Estimates, from a fitted model

For each compound: ML-estimated bulk modulus [GPa]; ML-estimated highest zone-center phonon frequency [cm-1]
ScOs0.36Si3.64 (space group #57): 130, 455
Cd3Nd2Se3S3: 55, 289
SnAs2S6 (space group #146): 20, 410
SbS: 27, 302
Mo3Sb5.88Te1.12: 110, 269
Al2Ca7P4O20: 100, 1148
Pd2Te: 130, 202
Nb2O: 230, 503
CrGe2: 120, 268
AlHCu2: 110, 804
Fe6Ge5: 140, 309
Sn0.97Si0.03Se: 33, 228
PbLu: 61, 121
CoGdSe3 (space group #62): 70, 241
Na7B5O11: 53, 1460
KGaSi2O6 (space group C2/c): 90, 1097